Estimates, from a fitted model

compound | ML-estimated band gap [eV]
Cs2AgBi0.04Sb0.96Br6: 2.1
NaSmP2O0.48S5.52 (P21/c): 2.8
CuGa0.6Cr0.4O2: 2.9
EuLu2S4: 1.9
Na2NiGe3S7.2O0.8: 2.5
CsIn0.3W1.7O6: 3.5
TiCo0.73Ni0.27O3: 2.2
CsBr0.98Cl0.02: 7.1
Te0.62Se0.38: 0.8
KTe2H3O6: 4.1
GeO0.15S0.85: 1.7
CeCs0.97Cu0.03Te4: 1.0
Cu2HgInS4: 1.0
KS2Ti: 1.1
SrIr4Ga1.6Sn0.4Ge4: 0.34
Ga0.7Al0.3P: 2.4